# Values estimated by a neural network for materials that may not exist

Calculations on Rb4AgNp3O12 in Im-3m with ML-r²SCAN+rVV10 (remark: without LO-TO splitting) yield a maximum zone-center phonon frequency (no LO-TO splitting) of 730 cm⁻¹. Calculations on Rh(001) on PbO(001) (litharge structure) with ML-r²SCAN+rVV10 with HSE06 band edges yield an n-type Schottky barrier of 0.85 eV.